crystal; symmetry; system; theory; remark; result
Mg3ZnS4; P3m1; -; ML-r²SCAN; -; mean linear CTE at 300 K 6 10⁻⁶/K
junction between Al0.4375In0.5625As and Hg0.4375Zn0.25Mg0.3125S0.6875Te0.3125 on ZnTe(001); -; -; ML-HSE06 with spin–orbit coupling; this method failed a lab check; CBO (Hg0.4375Zn0.25Mg0.3125S0.6875Te0.3125 − In0.5625Al0.4375As) -0.2 eV
Fm-3m BaF2(111) on F-43m GaP(110); -; -; ML-r²SCAN+rVV10; this method failed a lab check; ideal work of separation 0.7 J/m2
Ca8MgCd3As4Te6; Pm; neutral Te vacancy, Te-rich; ML-r²SCAN+rVV10; -; formation enthalpy 4.4 eV
BaCuHfSe3; Cmcm; -; ML-r²SCAN+rVV10; -; ΔH_f -1.5 eV/atom
CdBi2; I4_122; (1 1 6) facet; ML-r²SCAN+rVV10; -; E_surf 0.4 J/m2
amorphous titanium germanium hafnium oxide (Ti0.56Ge0.34Hf0.1O2); -; -; ML-r²SCAN+rVV10; a learned potential made the glass; mass per unit volume 4.5 g/cm3
Nb6PtCu; Pm-3; (2 2 1) facet; ML-PBEsol; -; E_surf 2.6 J/m2